Approximate values from a learned model for real and hypothetical materials:

| Formula | Space group | System | Theory | Remark | Result |
|---|---|---|---|---|---|
| PdAu3H | P3m1, No. 156 | - | ML-r²SCAN | - | bulk resistivity at room temperature 5.7 μΩ·cm |
| Os(0001) on Ta-ended Ta2AlC(0001) (211 MAX structure) | - | - | ML-r²SCAN+rVV10 | this method failed a lab check | work of separation 6.36 J m⁻² |
| AlGaN2 (000-1) covered by VB | - | - | ML-r²SCAN | - | areal energy density of the interface 2.17 J m⁻² |
| Zr4CoN2 | Cmcm | - | ML-r²SCAN | - | ω_p 2.77 eV |
| Cd4Te2SeS | Pm, No. 6 | As dopant on a Te site, defect formation energy minimized over growth conditions | ML-r²SCAN with HSE06 band edges | further charges may be stable | defect formation energy with E_F halfway between the VBM and CBM 0.60 eV |
| CdF3 | R-3c | - | ML-r²SCAN | without LO-TO splitting | maximum zone-center phonon frequency (no LO-TO splitting) 507 cm^-1 |
| Pd2InOs | P4/mmm, No. 123 | - | ML-GGA-PBEsol | - | modulus of rigidity 77 GPa |
| BaAgSb (10-10) with a Cu2MgSiS4 (010) overlayer | - | - | ML-r²SCAN+rVV10 with HSE06 band edges | - | VBO (Cu2MgSiS4 relative to BaAgSb) -2.24 eV |
| C10H8Cl4O6Mg | C2/c, No. 15 | N dopant on an O site | ML-HSE06 | further charges may be stable | trap level E_t − E_v (+/0) 0.63 eV |
| YWO4 | P2/c, No. 13 | (W_Y + Y_W) defect complex, charge: 0 | ML-r²SCAN | - | site-exchange energy for two neighboring atoms 3.00 eV |
| Mn2VS4 | Pnma | (001) surface | ML-r²SCAN+rVV10 | - | specific surface energy 0.66 J m⁻² |
| SrSi6N8 (100) with an orthorhombic CsPbBr3 (010) overlayer | - | - | ML-r²SCAN+rVV10 with HSE06 band edges | - | VBO (CsPbBr3 relative to SrSi6N8) 1.49 eV |
| Ga | I4/mmm | dilute Si solute | ML-r²SCAN | - | enthalpy of solution from the pure element 0.85 eV |
| Zn2AsBr | I-42d, No. 122 | - | ML-r²SCAN+rVV10 | - | estimated energy gap 1.67 eV |
| La3VF15 | R-3c, No. 167 | - | ML-r²SCAN+U | - | estimated energy gap 0.51 eV |
| NaMg2Hf2Zr | P-6m2, No. 187 | (0001) face | ML-r²SCAN | - | oxygen adsorption energy calculated with the r²SCAN functional -1.81 eV |